Formula  Symmetry  System  Theory  Remark  Result
LaAgRuO4  P4/nmm  neutral Ag vacancy, Ag-rich  ML-DFT-r2SCAN  -  formation energy 0.17 eV
GaGeP  Imm2  -  ML-r²SCAN+rVV10, quasi-harmonic to first order  -  mean linear thermal expansion coefficient at room temperature from r2SCAN 5.5 10⁻⁶/K
ordered Sn1.5Ge1.5Te4  Cmmm  -  ML-PBEsol+SOC  -  electron-phonon resistivity at 300 K 76 μΩ cm
C10H7O5W  P-1  H on W's site, in the growth that favours it most  ML-r²SCAN with HSE06 band edges  further charges may be stable  formation energy (E_F = E_g/2) 2.74 eV
a-SiO2/a-HfO2 heterostructure with a ternary oxide interlayer of 50 cation% Ce and 50 cation% Sn  -  -  ML-DFT-r2SCAN  a learned potential made the glass; this method failed a lab check; the HfO2 is largely crystalline  ΔV_T -0.310 V
BaAg2V2  I4/mmm  -  ML-DFT-r2SCAN  -  average linear thermal expansivity at room temperature 15.7 10⁻⁶/K
Mg2CdMn2Te5  P2_1  -  ML-r²SCAN+rVV10  -  B_0 40.0 GPa
AlGaSb2 (110) covered by YZn  -  -  ML-r²SCAN with HSE06 band edges  this method failed a lab check  Schottky barrier to the conduction band 0.28 eV